Neural-network predictions for known or invented materials:

[ML-HSE06] monoclinic SrMnOS (P21/m): high-frequency dielectric constant = 4.10
[ML-r2SCAN] orthorhombic InCaVO4 (Pmmm): high-frequency dielectric constant = 5.00
[ML-HSE06, on the structure from r2SCAN] tetragonal GdSb3MoO11 (I4/mcm): high-frequency dielectric constant = 4.18
[ML-HSE06] monoclinic MoSbO5 (C2/c): high-frequency dielectric constant = 4.87
[ML-HSE06, on the structure from r2SCAN] monoclinic CdTcO4Br (C2/m): optical dielectric constant ε_∞ calculated with HSE06 = 3.11
[ML-HSE06] orthorhombic Dy3BeFeS7 (Cmmm): high-frequency dielectric constant = 7.21
[ML-r2SCAN] cubic Y3VSb2O12 (I-43m): high-frequency dielectric constant ε_∞ (r2SCAN) = 4.33
[ML-r2SCAN] K5Mo4PO16 (P-1): high-frequency dielectric constant ε_∞ (r2SCAN) = 2.87
[ML-HSE06] Ni3CoF8 (C222): high-frequency dielectric constant = 2.32
[ML-r2SCAN] monoclinic Ac2(CN2)3 (C2/m): high-frequency dielectric constant = 3.82
[ML-r2SCAN] rhombohedral Cs3SbF6 (R3): high-frequency dielectric constant ε_∞ (r2SCAN) = 2.33
[ML-r2SCAN] monoclinic BaAg2CuF6 (P21/c): high-frequency dielectric constant ε_∞ (r2SCAN) = 2.97
[ML-HSE06] tetragonal Mg4V6Si5O20 (I4mm): high-frequency dielectric constant = 3.38
[ML-r2SCAN] rhombohedral SrBi2PdO6 (R3): high-frequency dielectric constant = 7.25
[ML-r2SCAN and HSE06] rhombohedral LiBa3IrO6 (R-3c): high-frequency dielectric constant = 4.73
[ML-r2SCAN+U+rVV10 and HSE06] monoclinic Fe4SbN3F40 (P21/c): high-frequency dielectric constant = 2.15